Surrogate-model predictions for possibly hypothetical materials (not simulated directly):

We ran an ML model of a dielectric-dependent hybrid + SOC on the La0.5Bi0.5InO3/LaGa0.5Sc0.5O3 heterojunction on Ba0.5Sr0.5ZrO3(001) (remark: this method failed a lab check) and found that its conduction band offset ΔEc (positive if lower in La0.5Bi0.5InO3) is 1.62 eV.
We ran an ML model of a dielectric-dependent hybrid + SOC on the Y0.5Bi0.5ScO3/CaSnO3 heterojunction on PbZr0.5Ti0.5O3(001) (remark: this method failed a lab check) and found that its conduction band offset ΔEc (positive if lower in Y0.5Bi0.5ScO3) is -1.19 eV.
When the La0.5Bi0.5YO3/La0.5Bi0.5ScO3 heterojunction on Ba0.5Pb0.5Zr0.5Sn0.5O3(001) is calculated with an ML model of a dielectric-dependent hybrid + SOC (remark: this method failed a lab check), the conduction band offset ΔEc (positive if lower in La0.5Bi0.5YO3) is -0.37 eV.
When the Ca0.5Pb0.5ZrO3/Ba0.5Ca0.5Zr0.75Ge0.25O3 heterojunction on PbSnO3(001) is calculated with an ML model of a dielectric-dependent hybrid + SOC (remark: this method failed a lab check), the conduction band offset ΔEc (positive if lower in Ca0.5Pb0.5ZrO3) is -0.09 eV.
When the Ba0.5Sr0.5HfO3/LaGa0.75Sc0.25O3 heterojunction on BaSnO3(001) is calculated with an ML model of a dielectric-dependent hybrid + SOC (remark: this method failed a lab check), the conduction band offset ΔEc (positive if lower in Ba0.5Sr0.5HfO3) is 0.48 eV.
We ran an ML model of a dielectric-dependent hybrid + SOC on the β-Al0.25In0.5Ga1.25O3/β-AlIn0.5Ga0.5O3 heterojunction on β-Ga2O3(001) (remark: this method failed a lab check) and found that its conduction band offset ΔEc (positive if lower in β-Al0.25In0.5Ga1.25O3) is 0.32 eV.
We ran an ML model of a dielectric-dependent hybrid + SOC on the β-Al1.5In0.5O3/β-AlIn0.5Ga0.5O3 heterojunction on β-Al1.25In0.5Ga0.25O3(−201) (remark: this method failed a lab check) and found that its conduction band offset ΔEc (positive if lower in β-Al1.5In0.5O3) is -0.68 eV.
We ran an ML model of a dielectric-dependent hybrid + SOC on the BiAl0.5Sc0.5O3/NaSbO3 heterojunction on BaSn0.5Ti0.5O3(001) (remark: this method failed a lab check) and found that its conduction band offset ΔEc (positive if lower in BiAl0.5Sc0.5O3) is -1.73 eV.
When NaTa0.25Sb0.75O3/Sr0.5Pb0.5ZrO3 on K0.5Na0.5Ta0.75Nb0.25O3(001) is calculated with an ML model of a dielectric-dependent hybrid + SOC (remark: this method failed a lab check), the conduction band offset ΔEc (positive if lower in NaTa0.25Sb0.75O3) is 1.73 eV.
When the BiAl0.75Sc0.25O3/LaAlO3 heterojunction on BiAl0.25Sc0.75O3(001) is calculated with an ML model of a dielectric-dependent hybrid + SOC (remark: this method failed a lab check), the conduction band offset ΔEc (positive if lower in BiAl0.75Sc0.25O3) is 1.45 eV.
When the β-Al1.5In0.25Ga0.25O3/β-Al0.75In0.25GaO3 heterojunction on β-Al0.75In0.5Ga0.75O3(001) is calculated with an ML model of a dielectric-dependent hybrid + SOC (remark: this method failed a lab check), the conduction band offset ΔEc (positive if lower in β-Al1.5In0.25Ga0.25O3) is -0.41 eV.
We ran an ML model of a dielectric-dependent hybrid + SOC on the PbZr0.5Sn0.5O3/AgNbO3 heterojunction on SrSnO3(001) (remark: this method failed a lab check) and found that its conduction band offset ΔEc (positive if lower in PbZr0.5Sn0.5O3) is -1.10 eV.